## AlAsSb (43.75% Sb)/In₀.₉₃₇₅Ga₀.₀₆₂₅As₀.₃₇₅P₀.₆₂₅ heterojunction grown on InP(110)
ML-HSE06 with spin–orbit coupling results
remark: this method failed a lab check
CBO (In₀.₉₃₇₅Ga₀.₀₆₂₅As₀.₃₇₅P₀.₆₂₅ relative to AlAs₀.₅₆₂₅Sb₀.₄₃₇₅): -0.71 eV

## GeHf₅Lu₂ (space group Cmmm)
ML-r²SCAN results
formation energy: -0.14 eV atom⁻¹

## Ba₃InSb₈ (space group Fmm2)
ML-r²SCAN results
formation energy: -0.64 eV atom⁻¹

## Rh(111) on V-ended VB2(0001) (aluminium diboride structure)
ML-r²SCAN+rVV10 results
remark: this method failed a lab check
work of separation W_sep: 6.17 J/m²

## Cs3LiCu2Te2S (space group Cmcm), Ni on Cu's site
an ML model of the study of a defect (r²SCAN, against HSE06's band edges) results
remark: further charges may be stable
ΔHf of the defect at EF = E_VBM + Eg/2 in its most favorable growth limit: 0.75 eV

## Pd₂SbTe₂ (space group P6₃/mmc)
ML-r²SCAN results
rigidity modulus: 19.9 GPa

## GaAsSb (50% Sb)/InP heterojunction grown on CdS(001)
ML-HSE06 with spin–orbit coupling results
remark: this method failed a lab check
VBO (GaAs₀.₅Sb₀.₅ relative to InP): 0.84 eV

## amorphous Si21Ag52Se27
ML-r²SCAN with HSE06's shift results
remark: a learned potential made the glass; this method failed a lab check
predicted Tauc band gap: 1.11 eV

## H₅IRb₆ (space group C2/m), evaluated at temperature T = 300 K
ML-r²SCAN+rVV10 results
monoisotopic lattice thermal conductivity: 1.18 W/m-K

## spinel-structured ZnAl₂O₄ (001)–CuPd (110) interface
ML-r²SCAN+rVV10 results
remark: this method failed a lab check
work of separation W_sep: 1.09 J/m²

## trigonal GaAsO₄ (0001)/β-Mg₂Si (111) heterointerface
ML-r²SCAN+rVV10 with HSE06 band edges results
VBO (GaAsO₄ relative to Mg₂Si): -4.76 eV

## NbTc/a-HfO₂ stack, interfacial oxygen 7 nm⁻²
ML-r²SCAN results
remark: a learned potential made the glass
ideal work of separation with unrelaxed surfaces: 3.15 J/m²

## orthorhombic GeSe (100)/tetragonal Rb₂HgO₂ (001)
ML-r²SCAN+rVV10 results
remark: this method failed a lab check
work of separation W_sep: 0.23 J/m²

## KPbBiO3 (space group P21/m)
ML-r²SCAN results
conduction-band effective mass: 0.65 m_0

## sinoite-structured Si₂N₂O (010)–Zn (0001) interface
ML-r²SCAN+rVV10 results
remark: this method failed a lab check
work of separation W_sep: 1.14 J/m²

## Mo₂S₅ (space group Cmcm)
ML-r²SCAN+rVV10 results
plasma frequency: 1.84 eV

## H₄O₈P₂Sr (space group P1)
ML-r²SCAN results
average LTC at 300 K excluding isotope scattering, from r2SCAN Boltzmann transport calculations: 1.72 W/m-K

## Ge₂S₅Tl₂ (space group C2/c)
ML-r²SCAN and r²SCAN+rVV10 results
high-frequency dielectric constant: 6.05

## YbSe (space group P3m1)
ML-r²SCAN results
remark: without LO-TO splitting
highest-frequency Γ mode without LO–TO splitting: 167 cm^-1

## Er₂Se₂Te (space group P3̄m1)
ML-r²SCAN results
bulk modulus B0: 42.0 GPa

## Ca₂CuMoO₆ (space group P2₁/c)
ML-r²SCAN+U results
remark: without LO-TO splitting
highest-frequency Γ mode without LO–TO splitting: 791 cm^-1

## In₀.₁₂₅Al₀.₈₇₅As₀.₅₆₂₅P₀.₄₃₇₅/AlGaAs (25% Al) heterojunction grown on AlSb(001)
ML-HSE06 with spin–orbit coupling results
remark: this method failed a lab check
VBO (In₀.₁₂₅Al₀.₈₇₅As₀.₅₆₂₅P₀.₄₃₇₅ relative to Al₀.₂₅Ga₀.₇₅As): -0.41 eV

## Ge/In0.375Al0.625As0.1875P0.8125 on GaAs(001)
ML-HSE06 with spin–orbit coupling results
remark: this method failed a lab check
CBO (In₀.₃₇₅Al₀.₆₂₅As₀.₁₈₇₅P₀.₈₁₂₅ relative to Ge): 0.05 eV

## Cd₄OSe₂Te(001) slab (space group I4̄2m)
ML-r²SCAN+rVV10 results
surface energy γ: 0.53 J/m²